Within ML-HSE06, Ni₃Tb₂F in Cmcm, orthorhombic (remark: 4f levels left out) is found to have a predicted energy band gap of 0.00 eV.
MgZnCd2S4 in I-4 was studied in ML-r²SCAN+rVV10, where its bulk elastic modulus equals 66 GPa.
Cr₄Si₃Te₉Pd₄ in R3̄, rhombohedral was studied in ML-r2SCAN, where its Drude plasma frequency equals 1.46 eV.
Within ML-r2SCAN, the (210) surface plane of Sc₃Rh₂Ge₂ in Pbcm, orthorhombic is found to have a work function of 3.78 eV.
Within an ML model of the study of adsorption in HSE06+D4 (starting from r²SCAN+rVV10's structures), the (0001) surface of Bi4RhSe7 in P-3m1 is found to have an adsorption energy ΔE_H calculated with HSE06+D4 of 0.34 eV.
amorphous Zr63H37 at 1.643 g/cm³ was studied in ML-r²SCAN+rVV10 (remark: a learned potential made the glass), where its E-modulus equals 75 GPa.
Within ML-r²SCAN+rVV10, GeN4H10F6 in P21/c is found to have a m_e* of 0.69 m₀.
Within ML-r²SCAN+rVV10, K(110) deposited on Mg-terminated aluminium diboride-structured MgB₂(0001) (remark: this method failed a lab check) is found to have a separation work of 0.74 J m-2.
Within ML-r2SCAN, Ti₂GeO₅ in Pbca, orthorhombic (remark: without LO-TO splitting) is found to have a maximum zone-center phonon frequency (no LO-TO splitting) of 848 1/cm.
Within ML-r2SCAN, the (101) surface plane of marcasite cobalt pernitride is found to have a work function of 4.22 eV.
the Cd₀.₄₃₇₅Mg₀.₅₆₂₅S₀.₅Se₀.₅–InAlP (In content 93.75%) heterointerface (substrate: GaSb(110)) was studied in ML-HSE06+SOC (remark: this method failed a lab check), where its conduction band step from the first layer to the second layer equals -0.38 eV.
The (021̄) surface plane of KSbB₂O₆ in P1̄, triclinic was studied in ML-r2SCAN, where its E_vac − E_VBM equals 6.17 eV.
Within ML-r2SCAN, Y₃InB₂S₉ in P2₁, monoclinic is found to have a hole effective mass of 2.95 m₀.
Within ML-r²SCAN with HSE06 band edges, Si on Sb's site in ZnSbO3F in P-1 (remark: further charges may be stable) is found to have an ε(0/1-) − E_v of 1.74 eV.
MgZnNiC₃O₉ in P1̄, triclinic (temperature: 300) was studied in ML-r2SCAN, where its lattice contribution to the thermal conductivity at 300 K (directional average, single isotope per element, r2SCAN + BTE) equals 7.2 W/(m·K).
Within ML-r²SCAN+U+rVV10, FeTe2O4·2H2O in C2/c is found to have a m_e* of 1.66 m₀.
Within ML-r2SCAN, TiSb₂Ge₄ in P2₁/m, monoclinic is found to have a predicted energy band gap of 0.00 eV.
Within ML-r²SCAN with HSE06 band edges, the PtTe₂–ZnO(0001) interface (remark: this method failed a lab check) is found to have an electron injection barrier of -0.53 eV.
Within ML-r2SCAN, LaSi₂ (lanthanum disilicide) in P6/mmm, hexagonal (remark: without LO-TO splitting) is found to have a maximum zone-center phonon frequency (no LO-TO splitting) of 389 1/cm.
Within ML-r²SCAN+rVV10, rhombohedral Ni₃S₂(101̄1) on top of orthorhombic ScAlN₂(110) [wurtzite (10-10)] (remark: this method failed a lab check) is found to have an ideal work of separation (W_sep) of 1.50 J m-2.
Th₂Co₂Ca in P4/mbm, tetragonal was studied in ML-r²SCAN+rVV10, where its ΔE_f equals 0.02 eV atom⁻¹.
Within ML-r2SCAN, ZrRu₃Rh₄ in Im3̄m, cubic is found to have a predicted energy band gap of 0.00 eV.
Within ML-r²SCAN with HSE06 band edges, scandium replacing aluminum in SrInAlS₄ in P321, trigonal (remark: further charges may be stable) is found to have an ε(0/1-) − E_v of 3.44 eV.
Within ML-r²SCAN+rVV10 with HSE06 band edges, 1L PtS₂ on a ZrSiTe electrode (remark: this method failed a lab check) is found to have an electron injection barrier of 0.83 eV.